Within ML-HSE06+D3, Ca3BaO4 (P6) is found to have a density ρ of 4.01 g cm⁻³. BaCuZnP2 (C2/m) was studied in ML-rev-vdW-DF2, where its density ρ equals 5.27 g cm⁻³. Li2TaGa (F-43m) was studied in ML-DFT (r2SCAN), where its density ρ equals 7.27 g cm⁻³. Rb₂MgI₄ (I4/mmm) was studied in ML-r²SCAN+rVV10, where its density ρ equals 3.93 g cm⁻³.